Rough figures, taken from calculations and perturbed at random.

This section concerns migration of the B_Ga–V_Ga pair in gallium antimonide (GaSb) (No. 216, zinc-blende, 3- charge state), whose 3D migration barrier in approximate HSE06 is 2.66 eV.
We consider the Mg_B–V_B complex in c-BN (remark: Mg_B–v_B can rearrange into a lower defect), for which the approximate PBE0 pairing energy ((Mg_B-V_B)⁻³ from Mg_B⁻¹ + V_B⁻², > 0 is attractive) is about 0.1 eV.
Evaluating the pairing energy (Fermi energy at mid-gap, > 0 is attractive) for Al on Si's site next to Be on Si's site in 4H-SiC (P63mc) with approximate HSE06 gives about -0.88 eV.
This section concerns sample 23 of the contact of amorphous Ti0.50Si0.50 on silicon with Si replaced by Sb at plane 3, site 1 (4 Si neighbours), whose impurity segregation energy from the bulk in approximate r2SCAN (VASP, relaxed) is -0.3 eV.
[approximate r²SCAN] The ε(0/+2) − E_v for the C_O–C_O complex in quartz (O2Si) (No. 154) (remark: the host may rearrange around C_O–C_O(+2)) is 1.21 eV.
For Cd in place of Ga or In at the interface of In0.25Ga0.75N on GaN(0001) (2.85×10¹⁴ per cm²) (remark: a nearly equal site gives another shift), the interfacial segregation energy relative to bulk GaN at the approximate r²SCAN level of theory is -0.3 eV.
Note that the approximate HSE06 pairing energy (neutral pair from neutral constituents, > 0 is attractive) for the Ga_Ti–Nb_Ti complex in rutile (O2Ti) (remark: sensitive to the host's soft mode) is about 3.46 eV.
Turning to S_Ge or S_Si at the Si0.5Ge0.5/Ge(001) heterointerface (2D concentration of 1.55×10¹⁴ atoms per cm²) (remark: the alloy is an ordered stand-in), the approximate r²SCAN solute partitioning energy from germanium into Si0.5Ge0.5 amounts to -0.4 eV.
We report the approximate r²SCAN pairing energy ((Ga_Al-Y_Al)⁺¹ from Ga_Al⁰ + Y_Al⁺¹, > 0 is attractive) for the Ga_Al–Y_Al complex in w-AlN as about -0.34 eV.
Evaluating the pairing energy ((Re_Mo-H_i)⁰ from Re_Mo⁰ + H_i⁰, > 0 is attractive) for the Re_Mo–H_i complex in molybdenite (MoS2) (No. 194) (remark: the donor level of Re_Mo is probably too deep) with approximate HSE06 gives 1.1 eV.
For a system consisting of migration of the N_O–V_O pair in zirconium oxide (ZrO2) (No. 14, monoclinic, 1- charge state), the approximate r²SCAN upper bound on the migration barrier in the (1 0 0) plane is 2.7 eV.
We consider F on S's site next to W on Mo's site in 2H-MoS2 (P63/mmc), for which the approximate r²SCAN lowest energy found at a separation of 3.98 Å relative to the nearest-neighbor pair (charge state +1) is -0.03 eV.
In the approximate r2SCAN with hybrid band edges description of amorphous Ti0.9Hf0.1O1.45N0.36 on 4H-SiC (remark: a learned potential made the glass; this method failed a lab check: barrier for electrons), the electron injection barrier is about -0.68 eV.
For reference, the approximate r2SCAN+rVV10 with HSE06 band edges conduction band lineup (MoS2 measured from ZrNBr) for the 2D heterostructure MoS2/ZrNBr is 0.67 eV.
